The (010) surface of MgSi3B2C6 in P21/c (from the bulk band edges) was studied in ML-HSE06, where its ionization potential equals 4.90 eV.
Within ML-HSE06, a (010)-oriented surface of TlTiCl3 in P-1 (from the bulk band edges) is found to have an ionization potential of 4.73 eV.
A (110)-oriented surface of Sr2NiN2 in I4/mmm (from the bulk band edges) was studied in ML-HSE06, where its ionization potential equals 4.28 eV.
Within ML-r²SCAN, a (110)-oriented surface of Ca11AlP9 in Iba2 (from the bulk band edges) is found to have an ionization potential of 3.62 eV.
The (010) surface of Ca5In2Sb6 in Pbam (from the bulk band edges) was studied in ML-r2SCAN+rVV10, where its ionization potential equals 3.31 eV.
Within ML-HSE06, a (130)-oriented surface of Li2TiO3 in Cmc21 (from the bulk band edges) is found to have an ionization potential of 7.43 eV.
A (011)-oriented surface of BaAgScTe3 in Cmcm (from the bulk band edges) was studied in ML-HSE06, where its ionization potential equals 5.09 eV.
The (001) surface of BaCa2ZnCd2Se6 in P4/nmm (from the bulk band edges) was studied in ML-HSE06, where its ionization potential equals 4.15 eV.
Within ML-HSE06, a (010)-oriented surface of Sr5CaO6 in C2/m (from the bulk band edges) is found to have an ionization potential of 4.52 eV.
A (10-1)-oriented surface of K2SnP2S6 in P21/c (from the bulk band edges) was studied in ML-HSE06, where its ionization potential equals 5.34 eV.
Within ML-HSE06, the (11-20) surface of AlV4S8 in R3m (from the bulk band edges) is found to have an ionization potential of 6.10 eV.
Within ML-r2SCAN+rVV10, a (010)-oriented surface of Ba5As4 in Pnma (from the bulk band edges) is found to have an ionization potential of 4.03 eV.
A (001)-oriented surface of Li2CrO4 in Pnma (from the bulk band edges) was studied in ML-r²SCAN, where its ionization potential equals 7.39 eV.
The (1-10) surface of K2Ba3Y2Sn2P2S16 in P-1 (from the bulk band edges) was studied in ML-r2SCAN+rVV10, where its ionization potential equals 5.39 eV.
A (100)-oriented surface of rutile CuF2 in P42/mnm (from the bulk band edges) was studied in ML-HSE06, where its ionization potential equals 9.19 eV.
The (110) surface of Pb2MgTeO6 in Fm-3m (from the bulk band edges) was studied in ML-r²SCAN, where its ionization potential equals 6.61 eV.
A (10-10)-oriented surface of K5CdAs2P8Au3 in P63/mmc (from the bulk band edges) was studied in ML-HSE06, where its ionization potential equals 3.64 eV.
The (11-22) surface of PbTiTeO6 in P312 (from the bulk band edges) was studied in ML-HSE06, where its ionization potential equals 6.90 eV.
A (110)-oriented surface of LiVRuSi in F-43m (from the bulk band edges) was studied in ML-HSE06, where its ionization potential equals 3.85 eV.
Within ML-r2SCAN+U, a (11-3)-oriented surface of Sr2La2Cr3SeO12 in C2/m (from the bulk band edges) is found to have an ionization potential of 5.08 eV.
A (110)-oriented surface of MgMo3Te4 in Cmc21 (from the bulk band edges) was studied in ML-r²SCAN, where its ionization potential equals 4.90 eV.
A (100)-oriented surface of Ag2CdSnTe2Se2 in C2 (from the bulk band edges) was studied in ML-HSE06, where its ionization potential equals 5.31 eV.
A (110)-oriented surface of SrZnB2O5 in C2/c (from the bulk band edges) was studied in ML-r²SCAN, where its ionization potential equals 6.76 eV.
A (110)-oriented surface of MgTe in Cmc21 (from the bulk band edges) was studied in ML-r2SCAN+rVV10, where its ionization potential equals 6.17 eV.
The (113) surface of La8O8Te3Se in P4/mmm (from the bulk band edges) was studied in ML-r²SCAN, where its ionization potential equals 4.04 eV.
Within ML-HSE06, a (001)-oriented surface of Bi3AlO6 in Cmc21 (from the bulk band edges) is found to have an ionization potential of 6.20 eV.
Within ML-r2SCAN+U, a (001)-oriented surface of K3Cr2O8 in C2 (from the bulk band edges) is found to have an ionization potential of 5.44 eV.
Within ML-HSE06, a (010)-oriented surface of La2(HGeO3)3·H2O in C2/c (from the bulk band edges) is found to have an ionization potential of 6.98 eV.
Within ML-r2SCAN+rVV10, a (001)-oriented surface of CaTiS3 in Pnma (from the bulk band edges) is found to have an ionization potential of 5.91 eV.
Within ML-r2SCAN+rVV10, the (10-2) surface of Cs2SnCl6 in P21/c (from the bulk band edges) is found to have an ionization potential of 7.21 eV.
A (001)-oriented surface of C17H17NO5 in P-1 (from the bulk band edges) was studied in ML-HSE06, where its ionization potential equals 5.82 eV.
A (102)-oriented surface of C14H18BrNO4S in P21 (from the bulk band edges) was studied in ML-HSE06, where its ionization potential equals 6.44 eV.